orthorhombic Lu2O2(O2) (#69), (2 1 1)-oriented surface | ML-r²SCAN | ionization energy: 5.27 eV
orthorhombic Na2Tl5Ag3Mg2Hg2S14(1 1 1) slab (#21) | ML-r²SCAN | ionization energy: 5.40 eV
YScGe2Rh2O10 (P-1), (010) surface | ML-r²SCAN | ionization energy: 5.45 eV
Fr2Li2Ni3Mn2O6(AsO4)2 (P-1), (111) surface | ML-r2SCAN+U+rVV10 | ionization energy: 4.58 eV
cubic Ba2MnFO6(1 1 1) slab (#225) | ML-GGA-PBEsol | ionization energy: 4.94 eV
triclinic Ag6SnHg3Ge2S12(1 -1 0) slab (#2) | ML-r2SCAN+rVV10 | ionization energy: 5.74 eV
BaSc2Cu3O8 (P21/c), (010) surface | ML-r2SCAN+U+rVV10 | ionization energy: 5.27 eV
monoclinic InTeS(0 1 0) slab (#14) | ML-r2SCAN+rVV10 | ionization energy: 5.12 eV
tetragonal KAsN2(1 0 1) slab (#122) | ML-r²SCAN | ionization energy: 3.24 eV
orthorhombic Cu2NiHgPt2O8(1 1 0) slab (#74) | ML-r²SCAN | ionization energy: 5.43 eV
monoclinic Tl8HfMo6O24(0 1 0) slab (#12) | ML-r²SCAN | ionization energy: 6.60 eV
monoclinic CeMoO4Cl(1 1 0) slab (#14) | ML-r2SCAN+rVV10 | ionization energy: 5.33 eV
orthorhombic Ca2SnO4(0 0 1) slab (#74) | ML-r²SCAN | ionization energy: 5.04 eV
tetragonal ZnInTiAs3(1 1 0) slab (#122) | ML-r²SCAN | ionization energy: 5.23 eV
rhombohedral BaW6Se12(10-11) slab (#148) | ML-r²SCAN | ionization energy: 4.58 eV
MgSnAs2 (I-42d), (110) surface | ML-r²SCAN | ionization energy: 5.45 eV
tetragonal Cs2MgSnS4(2 1 0) slab (#82) | ML-r2SCAN+rVV10 | ionization energy: 4.95 eV
monoclinic Y2S2O9(0 0 1) slab (#5) | ML-r2SCAN+rVV10 | ionization energy: 7.64 eV
rhombohedral NaLuS2(01-12) slab (#166) | ML-r2SCAN+rVV10 | ionization energy: 5.69 eV
cubic Sr3AsN(1 1 0) slab (#221) | ML-r2SCAN+rVV10 | ionization energy: 1.79 eV
triclinic C8H12Cd2O11(2 -1 1) slab (#2) | ML-r²SCAN | ionization energy: 6.57 eV
rhombohedral ThSeS(11-20) slab (#160) | ML-r2SCAN+rVV10 | ionization energy: 5.45 eV
melilite-type Ba2CuGe2O7(2 0 1) slab | ML-r²SCAN | ionization energy: 5.20 eV
trigonal NaHo9Si6O26(10-12) slab (#143) | ML-r2SCAN+rVV10 (remark: 4f levels left out) | ionization energy: 5.95 eV
orthorhombic Ag2CdIn2S5(0 1 0) slab (#20) | ML-r²SCAN | ionization energy: 5.97 eV
orthorhombic GdOF(1 0 0) slab (#62) | ML-r²SCAN | ionization energy: 6.21 eV
Ba12Zr8Se21S7 (P1), (001) surface | ML-r2SCAN+rVV10 | ionization energy: 4.46 eV
monoclinic LiSrC3O3N3(3 0 -1) slab (#15) | ML-r²SCAN | ionization energy: 6.31 eV
rhombohedral MgCrO4(10-11) slab (#167) | ML-r²SCAN | ionization energy: 7.75 eV
rhombohedral CaGa2O4(11-20) slab (#160) | ML-GGA-PBEsol | ionization energy: 5.56 eV
orthorhombic Rb2CdSi(1 0 0) slab (#63) | ML-r2SCAN+rVV10 | ionization energy: 1.58 eV
orthorhombic La2SnO5(0 1 0) slab (#33) | ML-r2SCAN+rVV10 | ionization energy: 5.59 eV